compound & theory & remark & interfacial work of separation [J m-2] \\
\hline
bilayer Ta3GeCl6 & ML-r2SCAN+rVV10 & this method failed a lab check & 0.25 \\
bilayer MnTe & ML-r2SCAN+rVV10 & this method failed a lab check & 0.32 \\
bilayer VPS4 & ML-r2SCAN+rVV10 & this method failed a lab check & 0.25 \\
bilayer TiOBr & ML-r2SCAN+rVV10 & this method failed a lab check & 0.23 \\
bilayer ZrAcSe3 & ML-r2SCAN+rVV10 & this method failed a lab check & 0.34 \\
bilayer Pd2SnSe3 & ML-r2SCAN+rVV10 & this method failed a lab check & 0.54 \\
bilayer Mg2Al2Te5 & ML-r2SCAN+rVV10 & this method failed a lab check & 0.23 \\
bilayer CsHg5Cl11 & ML-r2SCAN+rVV10 & this method failed a lab check & 0.38 \\
bilayer VF4 & ML-r2SCAN+rVV10 & this method failed a lab check & 0.27 \\
bilayer NiPO3F & ML-r2SCAN+rVV10 & this method failed a lab check & 0.29 \\
bilayer AuS2 & ML-r2SCAN+rVV10 & this method failed a lab check & 0.33 \\
two-layer ZrCl3 (bulk space group 151) & ML-r2SCAN+rVV10 & this method failed a lab check & 0.19 \\
bilayer MnPS3 & ML-r2SCAN+rVV10 & this method failed a lab check & 0.25 \\
bilayer MgAsSe3 & ML-r2SCAN+rVV10 & this method failed a lab check & 0.24 \\
bilayer PtI2 & ML-r2SCAN+rVV10 & this method failed a lab check & 0.31 \\
bilayer NbNi2Te3 & ML-r2SCAN+rVV10 & this method failed a lab check & 0.36 \\
bilayer GeP2Se6 & ML-r2SCAN+rVV10 & this method failed a lab check & 0.27 \\
bilayer ZrPCl & ML-r2SCAN+rVV10 & this method failed a lab check & 0.24 \\
bilayer ThTe3 & ML-r2SCAN+rVV10 & this method failed a lab check & 0.29 \\
bilayer RhSe & ML-r2SCAN+rVV10 & this method failed a lab check & 0.54 \\
bilayer CrS2 & ML-r2SCAN+rVV10 & this method failed a lab check & 0.39 \\
bilayer MnTa2Br4 & ML-r2SCAN+rVV10 & this method failed a lab check & 0.26 \\
bilayer ZrTeS4 & ML-r2SCAN+rVV10 & this method failed a lab check & 0.25 \\
bilayer MoO2 & ML-r2SCAN+rVV10 & this method failed a lab check & 0.45 \\